Predictions of a model fitted to DFT for real and hypothetical materials (not first-principles results)

ML-r2SCAN gives AcLa₃Mg₂Pt₂O₁₂ (space group P2₁/c, monoclinic) a mean lattice thermal conductivity with one isotope of each element at 300 K by the Boltzmann equation in r2SCAN of 3.7 W/(m K).
ML-r2SCAN predicts that Cd₃InGaO₆ (space group R3m, rhombohedral) has a mean lattice thermal conductivity with one isotope of each element at 300 K by the Boltzmann equation in r2SCAN of 8.8 W/(m K).
ML-r2SCAN predicts that Na4Ge2P5 (space group P-1) has a mean lattice thermal conductivity with one isotope of each element at 300 K by the Boltzmann equation in r2SCAN of 1.17 W/(m K).
ML-r2SCAN gives K₂CN₂ (space group C2/m, monoclinic) a mean lattice thermal conductivity with one isotope of each element at 300 K by the Boltzmann equation in r2SCAN of 2.47 W/(m K).
ML-r2SCAN predicts that Sr₅Si₂N₆ (space group C2/m, monoclinic) has a mean lattice thermal conductivity with one isotope of each element at 300 K by the Boltzmann equation in r2SCAN of 1.66 W/(m K).
ML-r²SCAN+rVV10 gives BiSbTe₂S (space group R3m, rhombohedral) (T = 300 K) an isotopically pure lattice thermal conductivity of 1.52 W/(m K).
ML-r2SCAN gives FrKS (space group P4/nmm, tetragonal) a mean lattice thermal conductivity with one isotope of each element at 300 K by the Boltzmann equation in r2SCAN of 0.85 W/(m K).
ML-r2SCAN predicts that Ba₂AgBiO₆ (space group P2₁/c, monoclinic) (T = 300 K) has an isotopically pure lattice thermal conductivity of 2.28 W/(m K).
ML-r²SCAN+U predicts that LiLa₄CoO₈ (space group P2₁, monoclinic) (T = 300 K) has an isotopically pure lattice thermal conductivity of 2.08 W/(m K).
ML-r2SCAN gives CaZn₄O₇ (space group C2/c, monoclinic) (T = 300 K) an isotopically pure lattice thermal conductivity of 5.2 W/(m K).
ML-r²SCAN+rVV10 gives Ba₂YPaO₆ (space group Fm-3m, cubic) (T = 300 K) an isotopically pure lattice thermal conductivity of 2.88 W/(m K).
ML-r²SCAN+U predicts that BaMn₂CoSi₂O₉ (space group C2, monoclinic) (T = 300 K) has an isotopically pure lattice thermal conductivity of 2.11 W/(m K).
ML-r2SCAN gives La3AsS6 (space group Cmc21) (at 300 K) an isotopically pure lattice thermal conductivity of 1.21 W/(m K).
ML-r2SCAN predicts that CoAuS₂ (space group P2/c, monoclinic) has a mean lattice thermal conductivity with one isotope of each element at 300 K by the Boltzmann equation in r2SCAN of 19.7 W/(m K).
ML-r2SCAN gives Tm2Pd2O7 (space group Pba2) (at 300 K) an isotopically pure lattice thermal conductivity of 7.5 W/(m K).
ML-r2SCAN predicts that Sr2Ca3MgW2N8 (space group Pc) (at 300 K) has an isotopically pure lattice thermal conductivity of 2.54 W/(m K).
ML-r2SCAN predicts that Li₂[Ga(OH)₄]Br (space group P4/nmm, tetragonal) (T = 300 K) has an isotopically pure lattice thermal conductivity of 2.69 W/(m K).
ML-r2SCAN predicts that CsB4O6 (space group Pbam) has a mean lattice thermal conductivity with one isotope of each element at 300 K by the Boltzmann equation in r2SCAN of 2.70 W/(m K).
ML-r2SCAN predicts that AgCrSe₂ (space group R3m, rhombohedral) (T = 300 K) has an isotopically pure lattice thermal conductivity of 1.25 W/(m K).
ML-r²SCAN+rVV10 predicts that TbAs₃S₆ (space group P2₁/m, monoclinic) (T = 300 K) has an isotopically pure lattice thermal conductivity of 1.88 W/(m K).
ML-r2SCAN predicts that Nd₄Al₂O₉ (space group P2₁/c, monoclinic) (T = 300 K) has an isotopically pure lattice thermal conductivity of 2.37 W/(m K).
ML-r2SCAN predicts that SrGeTeO6 (space group P312) (temperature: 300) has a mean lattice thermal conductivity with one isotope of each element at 300 K by the Boltzmann equation in r2SCAN of 10.3 W/(m K).
ML-r2SCAN gives Au₂HgGeSe₃S (space group P-1, triclinic) a mean lattice thermal conductivity with one isotope of each element at 300 K by the Boltzmann equation in r2SCAN of 0.70 W/(m K).
ML-r²SCAN+rVV10 gives YSbSe3 (space group R3m) (at 300 K) an isotopically pure lattice thermal conductivity of 2.55 W/(m K).